At the ML-r2SCAN+rVV10 level, YScGeCl2 (P3m1) shows a mean electron effective mass of 0.4 m_e.
According to ML-r2SCAN+rVV10, CdSrPoO (P222) has a mean electron effective mass of 0.15 m_e.
According to ML-r2SCAN+rVV10, Bi4Au3Pr3 (I-43d) has a mean electron effective mass of 0.23 m_e.
According to ML-r2SCAN+U, Sb2CeP3O12 (C2/c) has a mean electron effective mass of 24 m_e.